These calculated values have been blurred a little, so none is exact

approximate HSE06 run on α-Al2O3, complex of the C-on-Al substitution and Mg at a site normally held by Al at nearest-neighbour separation finished: depth of the +3/+2 level below the CBM = 8.02 eV
approximate HSE06 run on β-Si3N4, Hf_Si-O_i complex (remark: some electrons of Hf_Si(-2) may be the host's own; the host may rearrange around O_i(-2)) finished: binding energy when E_F lies at the conduction band's bottom = -0.33 eV
approximate r2SCAN run on BN, +1 state of the As_N-V_N pair, hexagonal finished: activation energy for migration (within the (0 0 1) plane) = 5.11 eV
approximate HSE06 run on wurtzite AlN, Ti_Al substitutional defect adjacent to O substituting for N finished: thermodynamic charge transition level (+1/0) from the valence band = 4.3 eV
approximate HSE06 run on monoclinic HfO2, N_O-Si_Hf complex (remark: N_O–Si_Hf(+4) has rearranged away from the named sites) finished: thermodynamic +4/+3 level above the valence band = 0.66 eV
approximate HSE06 run on bixbyite In2O3 [Ia-3], C on O's site next to interstitial H (remark: the host may rearrange around C_O–H_i(+5); C_O–H_i(+5) may not be converged; the host may rearrange around C_O–H_i(+3)) finished: +5/+3 thermodynamic level (from VBM) = 1.37 eV
approximate HSE06 run on 4H-SiC, Ga_Si-H_i complex finished: binding energy for Ga_Si(-1) + H_i(-1) → Ga_Si–H_i(-2) = -0.19 eV
approximate HSE06 run on α-GaN, single N interstitial in the first coordination shell of the As-on-N substitution finished: ε(+1/0) referenced to the valence band edge = 2.35 eV
approximate HSE06 run on wurtzite ZnO, complex of Cu substituting for Zn and Ga replacing a Zn atom finished: thermodynamic +1/0 level above the valence band = 2.09 eV
approximate HSE06 run on cubic Sc2O3 [Ia-3], H atom at an interstitial site beside a H atom at an interstitial site finished: binding energy (positive if they attract) (H_i(+1) + H_i(+1) → H_i–H_i(+2)) = 0.06 eV
approximate HSE06 run on monoclinic ZrO2, Mg_Zr-N_O pair (remark: Mg_Zr–N_O(+5) has rearranged away from the named sites; Mg_Zr–N_O(+5) may not be converged) finished: transition level above valence band (+5/+3) = 1.22 eV
approximate r2SCAN run on Ti [P63/mmc], Re hopping via vacancies, hcp, on Ti's site, paired with a vacancy of Ti finished: migration energy (within the (0 0 1) plane) = 0.94 eV